Compound  Space group  Functional  Reflectance at 650 nm [%]
orthorhombic La3Mg4Si4  Immm, no. 71  ML-r2SCAN meta-GGA  47.2
orthorhombic Dy4Si3GeIr3Pt  Pmmm, no. 47  ML-r2SCAN meta-GGA  46.0
tetragonal Ni2PtSe4  P42mc, no. 105  ML-r2SCAN meta-GGA  57.2
Ni3In2Al4  C2/m  ML-r2SCAN meta-GGA  57.0
triclinic Ni13As2  P-1, no. 2  ML-r2SCAN meta-GGA  65.4
orthorhombic Ti2Nb7CoNi2Ru  Amm2, no. 38  ML-r2SCAN meta-GGA  63.6
tetragonal IrCuMg  P4/nmm, no. 129  ML-r2SCAN meta-GGA  59.4
tetragonal Hf2MoSn5  I4/mmm, no. 139  ML-r2SCAN meta-GGA  58.2
orthorhombic LaY2C2  Fddd, no. 70  ML-r2SCAN meta-GGA  37.4
rhombohedral Pd8Si3PS4  R-3m, no. 166  ML-r2SCAN meta-GGA  50.1
Ba2Ti3Sn  Fmmm  ML-r2SCAN meta-GGA  48.9
tetragonal ZrMn5In4  P4/mmm, no. 123  ML-r2SCAN meta-GGA  55.5